# Surrogate-model predictions for real and hypothetical materials (not calculations)

half-Heusler ZrCoBi(110)/cubic SnTe(110) stack | ML-r²SCAN+rVV10 with HSE06 band edges | ΔE_v (ZrCoBi relative to SnTe) -0.7 eV
cubic RbH(100)/tetragonal BaSe₃(100) stack | ML-r²SCAN+rVV10 with HSE06 band edges | ΔE_v (RbH relative to BaSe₃) 0.7 eV
hexagonal Na₃As(0001)/cubic SrTiO₃(100) stack | ML-r²SCAN+rVV10 with HSE06 band edges | ΔE_v (Na₃As relative to SrTiO₃) 2.7 eV
trigonal CaMg₂N₂(0001)/trigonal ZrSe₂(0001) stack | ML-r²SCAN+rVV10 with HSE06 band edges | ΔE_v (CaMg₂N₂ relative to ZrSe₂) 0.3 eV
tetragonal MgF₂(100)/tetragonal CdSnAs₂(101) stack | ML-r²SCAN+rVV10 with HSE06 band edges | ΔE_v (MgF₂ relative to CdSnAs₂) -6.4 eV
zinc-blende AgI(110)/pyrochlore Gd₂Ti₂O₇(100) stack | ML-r²SCAN+rVV10 with HSE06 band edges (remark: 4f levels left out) | ΔE_v (AgI relative to Gd₂Ti₂O₇) 1.8 eV
I4/mmm Cs2HgO2(101) on P63/mmc MoSe2(0001) | ML-r²SCAN+rVV10 with HSE06 band edges | ΔE_v (Cs₂HgO₂ relative to MoSe₂) 0.4 eV
Fm-3m Li2Te(111) on P63mc ZnO(10-10) | ML-r²SCAN+rVV10 with HSE06 band edges | ΔE_v (Li₂Te relative to ZnO) 1.3 eV
orthorhombic Ba₂ZnAs₂(110)/chalcopyrite MgGeP₂(100) stack | ML-r²SCAN+rVV10 with HSE06 band edges | ΔE_v (Ba₂ZnAs₂ relative to MgGeP₂) 0.7 eV
cubic NaF(100)/rhombohedral CuRhO₂(112̄0) stack | ML-r²SCAN+rVV10 with HSE06 band edges | ΔE_v (NaF relative to CuRhO₂) -4.3 eV
tetragonal CuBSe₂(110)/trigonal SiO₂(101̄0) stack | ML-r²SCAN+rVV10 with HSE06 band edges | ΔE_v (CuBSe₂ relative to SiO₂) 3.8 eV
rhombohedral SnSb₂Te₄(0001)/t-HfO₂(101) stack | ML-r²SCAN+rVV10 with HSE06 band edges | ΔE_v (SnSb₂Te₄ relative to HfO₂) 3.5 eV